A machine-learned model estimated all of the following values to approximate the stated functional; they are not calculations or measurements. Some random noise has been added.

With exchange and correlation described by estimated HSE06, the neutral binding energy (referenced to the two isolated neutral defects, positive if pairing is favoured) for one Te atom in place of a host O atom next to Te at a site normally held by O in GeO2 (P3121) is about -0.27 eV.
Next is Se substituting for Ge as a nearest neighbour of a single Ge vacancy in germanium, where estimated HSE06 puts the neutral-pair binding energy at 2.45 eV.
At the estimated HSE06 level, the binding energy (separated minus paired, all defects neutral) for substitutional F on the As site adjacent to one N atom in place of a host As atom in BAs is 1.2 eV.
The short answer is that the estimated r2SCAN segregation energy (minimum dopant energy over interface sites minus its energy within the semiconductor) for the Sn_Si substitutional defect at the junction of amorphous In0.8Nb0.2O1.7 and Si(001) (remark: an idealized interface; a learned potential made the glass) is about 0.0 eV.
The value we adopt for the estimated HSE06 binding energy (drop in energy from two distant neutral defects to one neutral pair) of BeO containing the Zn_i defect and F substituting for O as nearest neighbours is 0.05 eV.
Our estimated HSE06 estimate of the neutral complex binding energy for a pair of adjacent defects in germanium comprising substitutional N on the Ge site and S at a site normally held by Ge is 1.9 eV.
The estimated r2SCAN data give the interfacial work of separation for an overlayer of NiAl(110) on β-YF3-type YF3(010) with 4.8e14 N atoms per square centimetre at the buried interface (remark: not checked against measurements) as 0.4 J/m².
The estimated HSE06 value of the neutral-pair binding energy for interstitial Al immediately neighbouring Ta at a site normally held by Si in SiGe (F-43m) is 1.5 eV.
